According to ML-HSE06 + spin-orbit coupling, an InP0.8125As0.1875/Al0.875Ga0.125As0.6875Sb0.3125 heterostructure grown on InAs(001) (remark: this method failed a lab check) has a valence-band edge of InAs0.1875P0.8125 above that of Al0.875Ga0.125As0.6875Sb0.3125 of -0.3 eV.
According to ML-HSE06 + spin-orbit coupling, In0.5Al0.5P/Zn0.125Cd0.25Mg0.625S on Ge(110) (remark: this method failed a lab check) has a valence-band edge of In0.5Al0.5P above that of Zn0.125Cd0.25Mg0.625S of 1.5 eV.